Estimates for ideal, clean interfaces

{"compound": "ScAl₃ (100) [Pm3̄m] on top of CuAlO₂ (011̄2) [R3̄m]", "method": "ML-predicted r²SCAN+rVV10", "remark": "this method failed a lab check: work of separation", "W_sep [J/m2]": 1.66}
{"compound": "TiAl(101) on C(001) (diamond structure)", "method": "ML-predicted r²SCAN+rVV10", "remark": "this method failed its lab check", "W_sep [J/m2]": 3.94}
{"compound": "InP (100) [F4̄3m] on top of Ba₃P₄ (010) [Fdd2]", "method": "ML-predicted r²SCAN+rVV10", "W_sep [J/m2]": 0.99}
{"compound": "PdCu₃ (100) [Pm3̄m] on top of Zn (0001) [P6₃/mmc]", "method": "ML-predicted r²SCAN+rVV10", "W_sep [J/m2]": 2.76}
{"compound": "PtTe₂ (0001) [P3̄m1] on top of TaAs₂ (201̄) [C2/m]", "method": "ML-predicted r²SCAN+rVV10", "W_sep [J/m2]": 0.65}
{"compound": "HfW₂ (111) [Fd3̄m] on top of Li₃Sb (111) [Fm3̄m]", "method": "ML-predicted r²SCAN+rVV10", "remark": "this method failed a lab check: work of separation", "W_sep [J/m2]": 2}
{"compound": "Nb₃Sn (111) [Pm3̄n] on top of TiAl (101) [P4/mmm]", "method": "ML-predicted r²SCAN+rVV10", "W_sep [J/m2]": 3.24}
{"compound": "Pm-3m VRh3(110) on Fd-3m Si(110)", "method": "ML-predicted r²SCAN+rVV10", "remark": "this method failed a lab check: work of separation", "W_sep [J/m2]": 5.23}
{"compound": "ScPd₃ (100) [Pm3̄m] on top of KMgF₃ (100) [Pm3̄m]", "method": "ML-predicted r²SCAN+rVV10", "remark": "this method failed a lab check: work of separation", "W_sep [J/m2]": 1.05}
{"compound": "P63/mmc WSe2(0001) on I4/mmm Ba2ZrO4(001)", "method": "ML-predicted r²SCAN+rVV10", "W_sep [J/m2]": 0.41}
{"compound": "PdTe (101̄0) [P6₃/mmc] on top of PtCoO₂ (011̄2) [R3̄m]", "method": "ML-predicted r²SCAN+rVV10", "W_sep [J/m2]": 1.07}
{"compound": "Nb₂C (011) [Pnma] on top of CaSnO₃ (011̄2) [R3̄]", "method": "ML-predicted r²SCAN+rVV10", "remark": "this method failed a lab check: work of separation", "W_sep [J/m2]": 2.11}
{"compound": "Pd (111) [Fm3̄m] on top of KErS₂ (0001) [R3̄m]", "method": "ML-predicted r²SCAN+rVV10", "remark": "this method failed a lab check: work of separation", "W_sep [J/m2]": 0.52}
{"compound": "Mo₃Si (100) [Pm3̄n] on top of In₂Ge₂O₇ (010) [C2/m]", "method": "ML-predicted r²SCAN+rVV10", "remark": "this method failed a lab check: work of separation", "W_sep [J/m2]": 2.28}
{"compound": "Nb₂AlC (0001) [P6₃/mmc] on top of Ta₂C (011̄1) [P3̄m1]", "method": "ML-predicted r²SCAN+rVV10", "W_sep [J/m2]": 5.06}
{"compound": "Cu₂ZnSiTe₄ (110) [I4̄2m] on top of LiZnP (110) [F4̄3m]", "method": "ML-predicted r²SCAN+rVV10", "W_sep [J/m2]": 0.83}
{"compound": "Tl (0001) bonded to Nb₂O₅ (100) (B-type pentoxide type)", "method": "ML-predicted r²SCAN+rVV10", "remark": "this method failed a lab check: a work of adhesion's change between two substrates", "W_sep [J/m2]": 0.55}
{"compound": "ZrRu (100) [Pm3̄m] on top of HgIn (101̄4) [R3̄m]", "method": "ML-predicted r²SCAN+rVV10", "W_sep [J/m2]": 3.2}
{"compound": "VH₂ (111) [Fm3̄m] on top of GaGeTe (0001) [R3̄m]", "method": "ML-predicted r²SCAN+rVV10", "remark": "this method failed a lab check: work of separation", "W_sep [J/m2]": 0.37}
{"compound": "Ti (101̄1) [P6₃/mmc] on top of TmAu (110) [Pm3̄m]", "method": "ML-predicted r²SCAN+rVV10", "W_sep [J/m2]": 3.05}
{"compound": "HoS (100) [Fm3̄m] on top of MoO₂ (001) [P4₂/mnm]", "method": "ML-predicted r²SCAN+rVV10", "W_sep [J/m2]": 1.93}
{"compound": "IrGe₄ (0001) [P3₁21] on top of Co₂Al₉ (101) [P2₁/c]", "method": "ML-predicted r²SCAN+rVV10", "W_sep [J/m2]": 3.15}
{"compound": "Pnnm CaBr2(010) on P42/mnm SnO2(110)", "method": "ML-predicted r²SCAN+rVV10", "W_sep [J/m2]": 1.19}
{"compound": "YNi₂ (100) [Fd3̄m] on top of Nb₃Al₂C (100) [P4₁32]", "method": "ML-predicted r²SCAN+rVV10", "W_sep [J/m2]": 3.82}